{"formula": "Rb₂SnO₃", "sg": "Pnma", "xc": "ML-r2SCAN", "remark": "without LO-TO splitting", "top zone-centre optical mode [cm⁻¹]": 696}